Estimated by a model fitted to DFT

Q: What does ML-hybrid DFT (HSE06) give for a sodium–zirconium defect pair (Na_Mg–Zr_Mg) in MgO?
A: The association energy (positive = bound) for neutral pair from neutral constituents is 5.8 eV.

Task: estimate the ML-estimated hybrid DFT (HSE06) result for Cl on C's site next to Cl on C's site in 4H-SiC (P63mc) (remark: shallow levels aren't counted).
Answer: donor level (+1/0) below E_c 0.75 eV